# Values estimated by a neural network for real and hypothetical materials (not simulated directly)

Calculations on an In<sub>0.4375</sub>Al<sub>0.5625</sub>As<sub>0.875</sub>P<sub>0.125</sub>/In<sub>0.5</sub>Al<sub>0.0625</sub>Ga<sub>0.4375</sub>As heterostructure, (001) orientation, at the in-plane lattice constant of InP with ML-HSE06+SOC (remark: this method failed a lab check) yield a VBO (In<sub>0.4375</sub>Al<sub>0.5625</sub>As<sub>0.875</sub>P<sub>0.125</sub> relative to In<sub>0.5</sub>Al<sub>0.0625</sub>Ga<sub>0.4375</sub>As) of -0.3 eV.
Calculations on an AlSb/AlAs<sub>1−x</sub>Sb<sub>x</sub> (x = 0.875) heterostructure, (001) orientation, at the in-plane lattice constant of In<sub>0.125</sub>Ga<sub>0.875</sub>Sb with ML-HSE06+SOC (remark: this method failed a lab check) yield a VBO (AlSb relative to AlAs<sub>0.125</sub>Sb<sub>0.875</sub>) of 0.0 eV.
Calculations on an In<sub>x</sub>Ga<sub>1−x</sub>As (x = 0.875)/In<sub>0.4375</sub>Al<sub>0.5625</sub>As<sub>0.1875</sub>P<sub>0.8125</sub> heterostructure, (110) orientation, at the in-plane lattice constant of Ge with ML-HSE06+SOC (remark: this method failed a lab check) yield a VBO (In<sub>0.875</sub>Ga<sub>0.125</sub>As relative to In<sub>0.4375</sub>Al<sub>0.5625</sub>As<sub>0.1875</sub>P<sub>0.8125</sub>) of 1.0 eV.
With ML-HSE06+SOC, we obtain for an In<sub>0.25</sub>Ga<sub>0.75</sub>As<sub>0.1875</sub>Sb<sub>0.8125</sub>/InAs heterostructure, (001) orientation, at the in-plane lattice constant of GaSb (remark: this method failed a lab check) a VBO (In<sub>0.25</sub>Ga<sub>0.75</sub>As<sub>0.1875</sub>Sb<sub>0.8125</sub> relative to InAs) of 0.5 eV.
With ML-HSE06+SOC, we obtain for Al0.75Ga0.25As/Al0.3125Ga0.6875As on In0.375Al0.625As(001) (remark: this method failed a lab check) a VBO (Al<sub>0.75</sub>Ga<sub>0.25</sub>As relative to Al<sub>0.3125</sub>Ga<sub>0.6875</sub>As) of -0.3 eV.
Calculations on a GaSb/In<sub>0.625</sub>Al<sub>0.375</sub>P<sub>0.375</sub>Sb<sub>0.625</sub> heterostructure, (110) orientation, at the in-plane lattice constant of GaSb with ML-HSE06+SOC (remark: this method failed a lab check) yield a VBO (GaSb relative to In<sub>0.625</sub>Al<sub>0.375</sub>P<sub>0.375</sub>Sb<sub>0.625</sub>) of 0.4 eV.
With ML-HSE06+SOC, we obtain for a MgS/Cd<sub>0.1875</sub>Mg<sub>0.8125</sub>S<sub>0.125</sub>Se<sub>0.875</sub> heterostructure, (001) orientation, at the in-plane lattice constant of InP (remark: this method failed a lab check) a VBO (MgS relative to Cd<sub>0.1875</sub>Mg<sub>0.8125</sub>S<sub>0.125</sub>Se<sub>0.875</sub>) of -0.7 eV.
Calculations on an In<sub>x</sub>Al<sub>1−x</sub>P (x = 0.625)/In<sub>0.25</sub>Al<sub>0.5625</sub>Ga<sub>0.1875</sub>As<sub>0.3125</sub>P<sub>0.6875</sub> heterostructure, (001) orientation, at the in-plane lattice constant of GaAs with ML-HSE06+SOC (remark: this method failed a lab check) yield a VBO (In<sub>0.625</sub>Al<sub>0.375</sub>P relative to In<sub>0.25</sub>Al<sub>0.5625</sub>Ga<sub>0.1875</sub>As<sub>0.3125</sub>P<sub>0.6875</sub>) of 0.0 eV.
With ML-HSE06+SOC, we obtain for an In<sub>0.875</sub>Ga<sub>0.125</sub>As<sub>0.375</sub>P<sub>0.625</sub>/Al<sub>0.5625</sub>Ga<sub>0.4375</sub>As<sub>0.6875</sub>P<sub>0.3125</sub> heterostructure, (001) orientation, at the in-plane lattice constant of AlAs (remark: this method failed a lab check) a VBO (In<sub>0.875</sub>Ga<sub>0.125</sub>As<sub>0.375</sub>P<sub>0.625</sub> relative to Al<sub>0.5625</sub>Ga<sub>0.4375</sub>As<sub>0.6875</sub>P<sub>0.3125</sub>) of 0.3 eV.
With ML-HSE06+SOC, we obtain for In0.125Al0.375Ga0.5N/Al0.5625Ga0.4375N on GaN(0001) (remark: this method failed a lab check) a VBO (In<sub>0.125</sub>Al<sub>0.375</sub>Ga<sub>0.5</sub>N relative to Al<sub>0.5625</sub>Ga<sub>0.4375</sub>N) of 0.2 eV.
With ML-HSE06+SOC, we obtain for an In<sub>0.375</sub>Al<sub>0.375</sub>Ga<sub>0.25</sub>As<sub>0.6875</sub>P<sub>0.3125</sub>/In<sub>0.5625</sub>Al<sub>0.25</sub>Ga<sub>0.1875</sub>P heterostructure, (001) orientation, at the in-plane lattice constant of GaAs (remark: this method failed a lab check) a VBO (In<sub>0.375</sub>Al<sub>0.375</sub>Ga<sub>0.25</sub>As<sub>0.6875</sub>P<sub>0.3125</sub> relative to In<sub>0.5625</sub>Al<sub>0.25</sub>Ga<sub>0.1875</sub>P) of 0.4 eV.
With ML-HSE06+SOC, we obtain for a GaAs<sub>1−x</sub>P<sub>x</sub> (x = 0.25)/In<sub>x</sub>Ga<sub>1−x</sub>P (x = 0.5) heterostructure, (001) orientation, at the in-plane lattice constant of Si<sub>0.03125</sub>Ge<sub>0.96875</sub> (remark: this method failed a lab check) a VBO (GaAs<sub>0.75</sub>P<sub>0.25</sub> relative to In<sub>0.5</sub>Ga<sub>0.5</sub>P) of 0.4 eV.
With ML-HSE06+SOC, we obtain for an In<sub>0.625</sub>Ga<sub>0.375</sub>As<sub>0.5625</sub>P<sub>0.4375</sub>/In<sub>0.8125</sub>Ga<sub>0.1875</sub>As<sub>0.375</sub>P<sub>0.625</sub> heterostructure, (001) orientation, at the in-plane lattice constant of InP (remark: this method failed a lab check) a VBO (In<sub>0.625</sub>Ga<sub>0.375</sub>As<sub>0.5625</sub>P<sub>0.4375</sub> relative to In<sub>0.8125</sub>Ga<sub>0.1875</sub>As<sub>0.375</sub>P<sub>0.625</sub>) of 0.1 eV.
Calculations on Zn0.5Cd0.5S/GaAs on AlAs0.125P0.875(110) with ML-HSE06+SOC (remark: this method failed a lab check) yield a VBO (Zn<sub>0.5</sub>Cd<sub>0.5</sub>S relative to GaAs) of -1.6 eV.
With ML-HSE06+SOC, we obtain for an In<sub>0.8125</sub>Ga<sub>0.1875</sub>As<sub>0.0625</sub>P<sub>0.9375</sub>/InP heterostructure, (110) orientation, at the in-plane lattice constant of GaSb (remark: this method failed a lab check) a VBO (In<sub>0.8125</sub>Ga<sub>0.1875</sub>As<sub>0.0625</sub>P<sub>0.9375</sub> relative to InP) of 0.1 eV.
Calculations on a GaN/In<sub>0.3125</sub>Al<sub>0.625</sub>Ga<sub>0.0625</sub>N heterostructure, (10−10) orientation, at the in-plane lattice constant of Al<sub>0.1875</sub>Ga<sub>0.8125</sub>N with ML-HSE06+SOC (remark: this method failed a lab check) yield a VBO (GaN relative to In<sub>0.3125</sub>Al<sub>0.625</sub>Ga<sub>0.0625</sub>N) of 0.0 eV.